Machine-learning estimates, not calculations

With ML-estimated r2SCAN+rVV10, we obtain for TmTl(111)/Na3Sb(10-10) (remark: this method failed a lab check: work of separation) a work of separation of 0.99 J/m².
With ML-estimated r2SCAN+rVV10, we obtain for Fm-3m DyH2(111) on F-43m YPtSb(110) (remark: this method failed a lab check: work of separation) a work of separation of 1.71 J/m².
With ML-estimated r2SCAN+rVV10, we obtain for ErMg(100)/orthorhombic perovskite BaTiO3(100) (remark: this method failed a lab check: work of separation) a work of separation of 3.16 J/m².
With ML-estimated r2SCAN+rVV10, we obtain for AlB2(0001)/Ir(111) a work of separation of 5.38 J/m².